Estimates, from a fitted model

Columns: ML-estimated formation energy [eV/atom]; ML-estimated linear coefficient of thermal expansion [10⁻⁶ K⁻¹]; ML-estimated melting point [K]
PdSrCl4: -1.7 20.4 818
Dy4Ca3Sr11N6O11: -2.5 11.4 1911
CrK4O5: -1.9 29.5 957
OCl: -0.15 44.8 157
Zr2Dy2Se7: -1.8 11.9 1711
WCu3C3: 0.28 9.2 1421
Pd2Fe2ScF13: -2.5 15.3 942
GaZn: -0.06 22.7 417
CuInSN: -0.19 8.7 1208
Ni2BeSe2S: -0.55 12.8 1220
CdMnGe2Se6: -0.54 9.0 1008
MnLa2N3 (Immm): -1.4 11.1 1864
LiBBr4: -1.0 37.5 391
MoC (P-6m2): -0.21 4.7 2888
Yb2Hf3Ti8S25: -1.6 12.4 1484
AlGa2: -0.05 20.4 452
Ru6C5: 0.11 6.8 1959
AgHoF4 (P-6): -3.3 17.8 1166
NiYb: -0.34 16.7 1197
Bi2Ni: -0.02 16.9 821
antifluorite Mg2C: -0.06 10.7 1836
AlF2: -3.2 17.2 688
AuSi3: 0.01 7.5 1072
NaICl2: -1.1 39.0 449
In2Zn3 (R-3m): -0.02 24.9 518
BiS0.3Se0.7I (Pnma): -0.37 22.4 796
Cu2NiGeS4: -0.44 9.6 1081
AgO3 (I4/mcm): 0.13 20.7 540
Cd(NH3)2F2: -0.9 22.9 566
Sn0.03Ge0.97H1.5: 0.15 21.0 417
Mg3F8: -3.3 15.5 992
AsSCl3: -0.54 33.6 287